At the ML-r²SCAN level, Sm3Fe19Sn2Bi3Pt2 [P4/nmm, No. 129] shows a Debye temperature of 264 K.

According to ML-r²SCAN, La6GeSe2S3 [C2/m, No. 12] has a Debye temperature of 291 K.

At the ML-r2SCAN+U level, Ru5Mo2Sb12 [Pmn21, No. 31] shows a Debye temperature of 362 K.

According to ML-r²SCAN, CaCu6Ga6 [Immm, No. 71] has a Debye temperature of 384 K.

According to ML-r²SCAN, CuScSe2 [R3m, No. 160] has a Debye temperature of 300 K.

According to ML-r2SCAN+rVV10, Ba2YBSe5 [Cmc21] has a Debye temperature of 222 K.

At the ML-r²SCAN level, BaBiF6 [Cm] shows a Debye temperature of 239 K.

According to ML-r2SCAN+U, MnAl2Cr3SbO11 [P-1, No. 2] has a Debye temperature of 711 K.

At the ML-r2SCAN+rVV10 level, Sr8Au3Zn [C2/m] shows a Debye temperature of 139 K.

According to ML-r²SCAN, Ge2Zn2P2Te2O13 [C2/c, No. 15] has a Debye temperature of 348 K.

According to ML-r2SCAN+rVV10, Rb3Mn2VBr9 [P3221, No. 154] has a Debye temperature of 180 K.

At the ML-r²SCAN level, CaPd8P4 [P4/mnc] shows a Debye temperature of 291 K.

According to ML-r²SCAN, ThIr2Ge2 [P4/nmm] has a Debye temperature of 280 K.

According to ML-r²SCAN, MgIn2Zr2S6 [C2/m, No. 12] has a Debye temperature of 282 K.

According to ML-r2SCAN+rVV10, C4H6CuN6Na2S4 [P2/c, No. 13] has a Debye temperature of 316 K.

At the ML-r²SCAN level, Ba4SiTl3 [P4/mmm] shows a Debye temperature of 151 K.

At the ML-r2SCAN+rVV10 level, ZnGa2Te2Se2 [R-3m, No. 166] shows a Debye temperature of 205 K.

According to ML-r²SCAN, AlO(OH) [Cmc21] has a Debye temperature of 840 K.

At the ML-r²SCAN level, Sc3Ta2C4 [C2/m] shows a Debye temperature of 563 K.

According to ML-r²SCAN, CsHCa4O4F2 [P1, No. 1] has a Debye temperature of 385 K.

According to ML-r²SCAN, CeRu2Si2 [I4/mmm] has a Debye temperature of 422 K.

According to ML-r2SCAN+rVV10, Ba6Sb2PN [P21/c, No. 14] has a Debye temperature of 168 K.

At the ML-r²SCAN level, Zr6PtGa [Pm-3, No. 200] shows a Debye temperature of 279 K.

According to ML-r²SCAN, Ba3CuHf [Cmcm, No. 63] has a Debye temperature of 125 K.

According to ML-r²SCAN, PdIr4Ga3 [P-6m2, No. 187] has a Debye temperature of 326 K.

According to ML-r²SCAN, Zr3Ta2CdCo8Cu [I4/mmm, No. 139] has a Debye temperature of 397 K.

At the ML-r²SCAN level, LaScNb6 [P4/mmm] shows a Debye temperature of 231 K.

At the ML-r²SCAN level, Y5PSe2 [Cmcm, No. 63] shows a Debye temperature of 308 K.

At the ML-r²SCAN level, Ta3C2P [R3m, No. 160] shows a Debye temperature of 517 K.

At the ML-r²SCAN level, CaMg2Nb6In2Sn [Cm, No. 8] shows a Debye temperature of 293 K.

According to ML-r²SCAN, Mg5Zr12Tc10Sn3Au2 [P3m1, No. 156] has a Debye temperature of 343 K.

At the ML-r²SCAN level, Zr3In [I4/mmm] shows a Debye temperature of 311 K.